Estimates for ideal, clean interfaces

Task: estimate the ML-predicted r2SCAN+rVV10 result for the LiF (100)/Bi2Al4O9 (001) interface.
Answer: work per unit area to separate the interface into two free surfaces 0.26 J/m2

Q: What does ML-predicted r2SCAN+rVV10 give for P6/mmm YSi2(10-11) on P21 HfZrO4(001) [ferroelectric hafnia (100)] (remark: this method failed a lab check: work of separation)?
A: The work per unit area to separate the interface into two free surfaces is 1.14 J/m2.

Q: What does ML-predicted r2SCAN+rVV10 give for P4/mmm FePt(001) on I4/mmm MoSi2(110)?
A: The work per unit area to separate the interface into two free surfaces is 4.43 J/m2.

Task: estimate the ML-predicted r2SCAN+rVV10 result for the WN (10-12)/InTe (110) interface.
Answer: work per unit area to separate the interface into two free surfaces 2.29 J/m2

Task: estimate the ML-predicted r2SCAN+rVV10 result for the NdZn (111)/Y2BiO2 (101) interface.
Answer: work per unit area to separate the interface into two free surfaces 1.66 J/m2

Q: What does ML-predicted r2SCAN+rVV10 give for the TaIrTe4 (001)/Cu3AsS4 (010) interface (remark: this method failed a lab check: work of separation)?
A: The work per unit area to separate the interface into two free surfaces is 0.44 J/m2.

Q: What does ML-predicted r2SCAN+rVV10 give for the Ag (100)/Sb2Te2Se (0001) interface (remark: this method failed a lab check: work of separation)?
A: The work per unit area to separate the interface into two free surfaces is 0.77 J/m2.

Q: What does ML-predicted r2SCAN+rVV10 give for the VFeSb (110)/YNiBi (110) interface?
A: The work per unit area to separate the interface into two free surfaces is 2.12 J/m2.